Machine-learning estimates (not calculations)

With ML-r²SCAN with HSE06 band edges, we obtain for Znᵢ in MgSiO₃ (C2/c, #15) (under the most favorable growth conditions for the defect) (remark: further charges may be stable) a defect formation energy at mid-gap of 2.9 eV.
With an ML model of the study of a defect (r²SCAN, against HSE06's band edges), we obtain for N_O in Cs₃VO₄ (Pnma, #62) (remark: further charges may be stable) a defect formation energy E_f (EF at midgap, most favorable chemical potentials) of 1.8 eV.
With ML-r²SCAN+rVV10 with HSE06 band edges, we obtain for Zr_S in ZrTi₂S₆ (P3̄1m, #162) (under the most favorable growth conditions for the defect) (remark: further charges may be stable) a defect formation energy at mid-gap of 1.3 eV.
With ML-r²SCAN with HSE06 band edges, we obtain for O on N's site in LiSi2N3 (Cmc21) (in the growth that favours it most) (remark: further charges may be stable) a defect formation energy at mid-gap of 0.8 eV.
Calculations on Sb_As in Tl₅Sb₁₀As₃S₂₂ (P1, #1) (under the most favorable growth conditions for the defect) with ML-r²SCAN with HSE06 band edges (remark: further charges may be stable) yield a defect formation energy at mid-gap of 0.0 eV.
Calculations on Sn on Tb's site in Tb3AgSnS7 (P63) (in the growth that favours it most) with ML-r²SCAN with HSE06 band edges (remark: further charges may be stable) yield a defect formation energy at mid-gap of 0.6 eV.
With an ML model of the study of a defect (r²SCAN, against HSE06's band edges), we obtain for Fe_Ga in ZnGa₂O₄ (I4/mmm, #139) (remark: further charges may be stable) a defect formation energy E_f (EF at midgap, most favorable chemical potentials) of 0.1 eV.
Calculations on In_Si in Sr₂GaSiP (P2₁/m, #11) (under the most favorable growth conditions for the defect) with ML-r²SCAN+rVV10 with HSE06 band edges (remark: further charges may be stable) yield a defect formation energy at mid-gap of 0.9 eV.
Calculations on interstitial K in CaYScO4 (Pnma) with an ML model of the study of a defect (r²SCAN, against HSE06's band edges, with one trapped carrier's self-interaction removed) (remark: further charges may be stable) yield a defect formation energy E_f (EF at midgap, most favorable chemical potentials) of 4.6 eV.
Calculations on Va_Se in Ag₂CdSiSe₃O (Cm, #8) (under the most favorable growth conditions for the defect) with ML-r²SCAN+rVV10 with HSE06 band edges (remark: further charges may be stable) yield a defect formation energy at mid-gap of 1.7 eV.
Calculations on C on N's site in CdSiN2 (Pna21) with an ML model of the study of a defect (r²SCAN+rVV10, against HSE06's band edges) (remark: further charges may be stable) yield a defect formation energy E_f (EF at midgap, most favorable chemical potentials) of 3.5 eV.
Calculations on Sn_V in NbVO₄ (P2₁2₁2, #18) (under the most favorable growth conditions for the defect) with ML-r²SCAN with HSE06 band edges (remark: further charges may be stable) yield a defect formation energy at mid-gap of 1.4 eV.
With an ML model of the study of a defect (r²SCAN, against HSE06's band edges), we obtain for Agᵢ in MgSiAsP (I2₁2₁2₁, #24) (remark: further charges may be stable) a defect formation energy E_f (EF at midgap, most favorable chemical potentials) of 1.5 eV.
With an ML model of the study of a defect (r²SCAN+rVV10, against HSE06's band edges), we obtain for Naᵢ in ordered In₀.₁₂₅Ga₀.₈₇₅Sb (F4̄3m, #216) (remark: further charges may be stable) a defect formation energy E_f (EF at midgap, most favorable chemical potentials) of 0.9 eV.
Calculations on Li on Ca's site in CaSiN2 (Pbca) (in the growth that favours it most) with ML-r²SCAN with HSE06 band edges (remark: further charges may be stable) yield a defect formation energy at mid-gap of -0.1 eV.
Calculations on K_Li in Li₂CaGeO₄ (I4̄2m, #121) (under the most favorable growth conditions for the defect) with ML-r²SCAN with HSE06 band edges (remark: further charges may be stable) yield a defect formation energy at mid-gap of 2.1 eV.
With ML-r²SCAN with HSE06 band edges, we obtain for Al_Mg in Mg₂ZnS₃ (Cc, #9) (under the most favorable growth conditions for the defect) (remark: further charges may be stable) a defect formation energy at mid-gap of -0.5 eV.
Calculations on Nᵢ in TiSnO₄ (Cmmm, #65) with an ML model of the study of a defect (r²SCAN, against HSE06's band edges, with one trapped carrier's self-interaction removed) (remark: further charges may be stable) yield a defect formation energy E_f (EF at midgap, most favorable chemical potentials) of 5.7 eV.
With ML-r²SCAN with HSE06 band edges, we obtain for Al_Zn in ZnTiO₃ (R3̄, #148) (under the most favorable growth conditions for the defect) (remark: further charges may be stable) a defect formation energy at mid-gap of -0.5 eV.
With ML-r²SCAN with HSE06 band edges, we obtain for Mg_Li in LiAuF₄ (C2/c, #15) (under the most favorable growth conditions for the defect) (remark: further charges may be stable) a defect formation energy at mid-gap of 0.7 eV.
With ML-r²SCAN with HSE06 band edges, we obtain for N_O in SnSe₃O₈ (Ia3̄, #206) (under the most favorable growth conditions for the defect) (remark: further charges may be stable) a defect formation energy at mid-gap of 3.9 eV.
With ML-r²SCAN+rVV10 with HSE06 band edges, we obtain for W_In in BiInTeS₂ (P2₁/m, #11) (under the most favorable growth conditions for the defect) (remark: further charges may be stable) a defect formation energy at mid-gap of 1.5 eV.
With ML-r²SCAN with HSE06 band edges, we obtain for Va_P in Li₄BaP₂ (R3̄m, #166) (under the most favorable growth conditions for the defect) (remark: further charges may be stable) a defect formation energy at mid-gap of 0.0 eV.
With ML-r²SCAN with HSE06 band edges, we obtain for Cu on Er's site in ErY2CuO6 (P-1) (in the growth that favours it most) (remark: further charges may be stable) a defect formation energy at mid-gap of 1.5 eV.